# Values estimated by a neural network (not first-principles results)

When an Y$_\text{La}$ center in YLaO$_{2}$Se (P2$_{1}$/m) (in the growth that favours it most) is calculated with ML-r²SCAN with HSE06 band edges (remark: further charges may be stable), the formation energy with Fermi level in mid gap is 0.07 eV.
We ran ML-r²SCAN and r²SCAN+rVV10 on Y$_{3}$NO$_{3}$ (C2/m) and found that its static permittivity is 21.0.